Estimates, from a fitted model

Columns: ML-estimated refractive index; ML-estimated modulus of compression [GPa]; ML-estimated hardness [GPa]; ML-estimated room-temperature thermal conductivity [W/(m K)]
strontium thallium sulfide (Sr5Tl6S14) = 2.5, 34.8, 1.3, 0.73
cesium potassium iron chloride (CsK3FeCl6) = 1.6, 19.3, 0.78, 0.79
Al2CO4.78F1.22H0.09 = 1.6, 117, 8, 5.8
potassium iron chloride (K2FeCl4) = 1.6, 21.6, 0.69, 1.2
GeI3Na = 2.4, 13.9, 0.66, 0.40
ClFeHg3Se4 = 2.9, 34.2, 1.0, 0.45
FeCr2S3.94Cl0.06 = 3.3, 84, 2.8, 2.7
cesium lutetium fluoride (CsLu3F10) = 1.5, 66, 2.7, 2.0